Approximate values: calculated results with some random noise added.

With the approximate r2SCAN functional, the top of the highest hop in which the guest moves for boron-vacancy-assisted migration of boron-site magnesium in zinc blende BN (net charge -4) (remark: The guest and the vacancy have formal charges of one sign, so they may repel, and be kept together only by the definition) works out to 0.7 eV.
We report the approximate HSE06 top of the highest hop in which the guest moves for oxygen-vacancy-assisted migration of oxygen-site nitrogen in β-Ga₂O₃ (singly negative) as about 4.25 eV.
In the case of oxygen-vacancy-assisted migration of oxygen-site chlorine in rhombohedral LaAlO₃ (singly positive) (remark: The final single points moved r2SCAN's barrier by +0.20 eV, so it depends on the k-points, or on which electronic state a run finds), the top of the highest hop in which the guest moves from approximate r2SCAN is 3.85 eV.
The top of the highest hop in which the guest moves that approximate r2SCAN assigns to Fe migration by the vacancy mechanism in BN (F-43m, zinc-blende, on B's site, paired with a vacancy of B, charge -3, unpaired electrons: 1) is about 1.6 eV.
Within approximate r2SCAN, the top of the highest hop in which the guest moves for oxygen-vacancy-assisted migration of oxygen-site fluorine in rhombohedral LaAlO₃ (singly positive) (remark: At the highest saddle the closed shell isn't the lowest electronic state) comes to 2.9 eV.
The predicted top of the highest hop in which the guest moves for Ti migration by the vacancy mechanism in SnO2 (P42/mnm, rutile, on Sn's site, paired with a vacancy of Sn, charge -4), using approximate r2SCAN, is about 2.8 eV.
The top of the highest hop in which the guest moves for nickel-vacancy-assisted migration of nickel-site silver in orthorhombic NiSi, according to approximate r2SCAN, is about 1.1 eV.
Result for nickel-vacancy-assisted migration of nickel-site zinc in fcc Ni, approximate r2SCAN level, top of the highest hop in which the guest moves: about 0.32 eV.
Property: top of the highest hop in which the guest moves; system: silicon-vacancy-assisted migration of silicon-site sulfur in 3C-SiC (singly positive, unpaired electrons: 1); approximate HSE06 value: about 2.17 eV.
For molybdenum-vacancy-assisted migration of molybdenum-site zirconium in bcc Mo, the top of the highest hop in which the guest moves expected from approximate r2SCAN is about 0.76 eV.
Result for germanium-vacancy-assisted migration of germanium-site yttrium in rutile GeO₂ (net charge -5) (remark: The guest and the vacancy have formal charges of one sign, so they may repel, and be kept together only by the definition), approximate HSE06 level, top of the highest hop in which the guest moves: 2.39 eV.
For indium-vacancy-assisted migration of indium-site lanthanum in bixbyite In₂O₃ (triply negative), the approximate r2SCAN top of the highest hop in which the guest moves is 1.03 eV.
The approximate r2SCAN result for the top of the highest hop in which the guest moves of molybdenum-vacancy-assisted migration of molybdenum-site palladium in bcc Mo is 0.88 eV.
With the approximate r2SCAN functional, the top of the highest hop in which the guest moves for W migration by the vacancy mechanism in TiN (Fm-3m, rock-salt, on Ti's site, paired with a vacancy of Ti) works out to about 4.3 eV.
